Estimated by a model fitted to DFT

- B2 TiRe(100) grown on monoclinic Ga2S3(010): ML-r²SCAN+rVV10 (remark: this method failed a lab check: work of separation) work of interfacial separation 2.48 J/m^2
- FeB-type ZrGe(001) grown on rhombohedral RbHoO2(10-14): ML-r²SCAN+rVV10 (remark: this method failed a lab check: work of separation) work of interfacial separation 1.34 J/m^2
- bcc Mo(100) grown on rock-salt NdTe(100): ML-r²SCAN+rVV10 work of interfacial separation 2.53 J/m^2
- bcc Cs(110) grown on rhombohedral TlBiTe2(10-14): ML-r²SCAN+rVV10 (remark: this method failed a lab check: work of separation) work of interfacial separation 0.75 J/m^2
- Pd(111) on SnO2(101) (rutile structure): ML-r²SCAN+rVV10 (remark: this method failed a lab check: a work of adhesion's change between two substrates) work of separation (WoS) 1.75 J/m^2
- cubic GaAs(110) grown on cubic ErAuSn(110): ML-r²SCAN+rVV10 work of interfacial separation 1.47 J/m^2
- P4/mmm MnPd(001) on I4/mcm Ta2B(001): ML-r²SCAN+rVV10 work of interfacial separation 4.59 J/m^2
- D03 LaMg3(110) grown on tetragonal MnGa(001): ML-r²SCAN+rVV10 work of interfacial separation 2.46 J/m^2